A fitted model's guesses for real and hypothetical materials (not simulated directly)

1. Fd-3m Gd2Sn2O7(110) on Immm K2PtS2(011): ML-r²SCAN+rVV10 with HSE06 band edges (remark: 4f levels left out) valence offset (film less substrate) -2.4 eV
2. HgCdO2(100) on top of InS(101): ML-r²SCAN+rVV10 with HSE06 band edges valence offset (film less substrate) -1.2 eV
3. YPtSb(110) on top of InSb(100): ML-r²SCAN+rVV10 with HSE06 band edges valence offset (film less substrate) 0.5 eV
4. MgTe(10-10) on top of GaAs(110): ML-r²SCAN+rVV10 with HSE06 band edges valence offset (film less substrate) -0.8 eV
5. Imm2 SrSi6N8(010) on Pnma SrH2(100): ML-r²SCAN+rVV10 with HSE06 band edges valence offset (film less substrate) 0.3 eV
6. BaO2H2(10-1) on top of SrTiO3(100): ML-r²SCAN+rVV10 with HSE06 band edges valence offset (film less substrate) -0.6 eV
7. LaN(100) on top of CuGaS2(110): ML-r²SCAN+rVV10 with HSE06 band edges valence offset (film less substrate) 0.2 eV
8. P63mc AlN(10-10) on Fm-3m KCl(100): ML-r²SCAN+rVV10 with HSE06 band edges valence offset (film less substrate) 2.1 eV
9. HfSiO4(100) on top of CdAs2(100): ML-r²SCAN+rVV10 with HSE06 band edges valence offset (film less substrate) -4.2 eV
10. BeO(11-20) on top of AcOCl(001): ML-r²SCAN+rVV10 with HSE06 band edges valence offset (film less substrate) -0.7 eV
11. RbSmO2(10-14) on top of YF3(010): ML-r²SCAN+rVV10 with HSE06 band edges (remark: 4f levels left out) valence offset (film less substrate) 4.3 eV
12. AlSb(110) on top of InGaAs2(001) [zincblende (100)]: ML-r²SCAN+rVV10 with HSE06 band edges valence offset (film less substrate) 0.0 eV
13. SrZnO2(001) on top of Si2N2O(110): ML-r²SCAN+rVV10 with HSE06 band edges valence offset (film less substrate) 0.0 eV
14. Fm-3m RbCl(100) on Fm-3m CaSe(100): ML-r²SCAN+rVV10 with HSE06 band edges valence offset (film less substrate) -3.2 eV
15. tetragonal BaTiO3(110) on top of BaS3(001): ML-r²SCAN+rVV10 with HSE06 band edges valence offset (film less substrate) -1.2 eV
16. Ag2SiS3(001) on top of InGaP2(100) [zincblende (110)], lattice match 2: ML-r²SCAN+rVV10 with HSE06 band edges valence offset (film less substrate) -0.7 eV
17. c-BN(100) on top of SiSe2(110), lattice match 2: ML-r²SCAN+rVV10 with HSE06 band edges valence offset (film less substrate) 0.1 eV
18. AuI(001) on top of HfSiO4(101): ML-r²SCAN+rVV10 with HSE06 band edges valence offset (film less substrate) 1.7 eV
19. rhombohedral MoS2(0001) on top of ZnSnSb2(110): ML-r²SCAN+rVV10 with HSE06 band edges valence offset (film less substrate) -0.9 eV
20. Li2O(111) on top of hexagonal MoS2(0001): ML-r²SCAN+rVV10 with HSE06 band edges valence offset (film less substrate) 0.0 eV
21. CdP2(100) on top of BaO(100): ML-r²SCAN+rVV10 with HSE06 band edges valence offset (film less substrate) 1.0 eV
22. LiF(100) on top of RbN3(001): ML-r²SCAN+rVV10 with HSE06 band edges valence offset (film less substrate) -2.9 eV
23. P63mc CdS(10-10) on Fm-3m TmN(100): ML-r²SCAN+rVV10 with HSE06 band edges (remark: 4f levels left out) valence offset (film less substrate) -1.2 eV
24. LiZnN(110) on top of Sb2Se3(100): ML-r²SCAN+rVV10 with HSE06 band edges valence offset (film less substrate) 0.4 eV
25. RbH(100) on top of Rb2Se(111): ML-r²SCAN+rVV10 with HSE06 band edges valence offset (film less substrate) -0.3 eV
26. BeO(11-20) on top of monoclinic Ga2O3(100): ML-r²SCAN+rVV10 with HSE06 band edges valence offset (film less substrate) -0.3 eV
27. LiB3O5(100) on top of CaGeN2(100): ML-r²SCAN+rVV10 with HSE06 band edges valence offset (film less substrate) -2.9 eV
28. R-3m KHoS2(10-14) on I-42d CuInSe2(101): ML-r²SCAN+rVV10 with HSE06 band edges (remark: 4f levels left out) valence offset (film less substrate) -0.8 eV
29. ZnO(10-10) on top of Ga4GeO8(20-1): ML-r²SCAN+rVV10 with HSE06 band edges valence offset (film less substrate) 2.1 eV
30. Pr2O2Se(0001) on top of Al2TiO5(010): ML-r²SCAN+rVV10 with HSE06 band edges (remark: 4f levels left out) valence offset (film less substrate) 2.6 eV
31. MoSe2(0001) on top of Cu2HgSiTe4(110): ML-r²SCAN+rVV10 with HSE06 band edges valence offset (film less substrate) -0.5 eV
32. Ca3Ti2O7(110) on top of SrBiO3(011): ML-r²SCAN+rVV10 with HSE06 band edges valence offset (film less substrate) -1.8 eV